Estimates from a network trained on simulations for materials that may not exist.

Compound	Space group	Case	Functional	Remark	Result
RuAl (110)–scheelite-structured HfGeO4 (001) interface	-	-	ML-r²SCAN+rVV10 with HSE06 band edges	-	electron barrier 2.03 eV
Pd(001) on Ta-ended Ta2N(10−11) (ε-Fe2N structure)	-	-	ML-r²SCAN+rVV10	this method failed a lab check	work of separation 5.42 J/m²
interface between crystalline NbFe and a-ZrO2, with 4.5 interfacial O atoms per nm²	-	-	ML-r²SCAN	a learned potential made the glass; this method failed a lab check	effective work function 3.94 eV
single-layer MoSSe (Se side down) in contact with Cd (10-10)	-	-	ML-r²SCAN+rVV10	-	unrelaxed work of separation 0.43 J/m²
NaBiHgF6	P3	F diffusion via vacancies, ion charge: -1, path: the easiest	ML-r²SCAN on a learned potential's paths	-	migration barrier 0.21 eV
tuite (Ca3P2O8)	-	-	ML-r²SCAN+rVV10	-	estimated band gap 6.31 eV
(001) DyCu8Mo2 surface	Pmmn	-	ML-r²SCAN	-	work function 3.98 eV
trigonal Sc2C (0001) deposited on cubic ScPd3 (111)	-	-	ML-r²SCAN+rVV10	this method failed a lab check	work of separation 3.49 J/m²
Hf6Nb25Pt9	Pmn21	-	ML-r²SCAN	-	estimated band gap 0.00 eV
Si8H5N4NaO4	P-1	-	ML-r²SCAN+rVV10	-	bulk modulus 33.4 GPa
(221) Ir5ZnAl2 surface	Cmmm	-	an ML model of the study of adsorption in HSE06+D4 (starting from r²SCAN's structures)	-	adsorption energy of H by HSE06+D4 -0.94 eV
interface between crystalline ZrC and a-Al2O3	-	-	ML-r²SCAN	a learned potential made the glass; this method failed a lab check	effective work function 4.32 eV
tetragonal InGaAs2 (001) [zincblende (100)] deposited on orthorhombic K2S3 (100)	-	-	ML-r²SCAN+rVV10	this method failed a lab check	work of separation 0.65 J/m²
ScNb5Mo6	Immm	-	ML-r²SCAN	-	shear modulus 55 GPa
(110) Re2IrIn2 surface	I4/mmm	-	ML-PBEsol	-	surface energy 1.43 J/m2
NbCr2/Ga2AsP (001) stack	-	-	ML-r²SCAN with HSE06 band edges	this method failed a lab check	electron barrier 0.97 eV
KZnB3O6	P31m	-	ML-r²SCAN	-	estimated band gap 4.73 eV
BaNi2Bi3	Cmcm	-	ML-r²SCAN	-	estimated band gap 0.00 eV
DyMo6Sn8	R-3	-	ML-r²SCAN	-	shear modulus 54 GPa
Hf3VIr12	P3m1	-	ML-r²SCAN	-	mean linear thermal expansion at 300 K 6.8 ppm/K
MnPdO4	P2/c	temp. 300 K	ML-r²SCAN+U	-	isotopically pure lattice thermal conductivity 38 W/(m K)
Sr32Se31	Pm-3m	-	ML-HSE06	-	estimated band gap 0.08 eV
Sr2CrF6	P42/mnm	-	ML-r²SCAN+U	-	estimated band gap 1.95 eV
PdGa5/AlP (110) stack	-	-	ML-r²SCAN with HSE06 band edges	this method failed a lab check	electron barrier 0.91 eV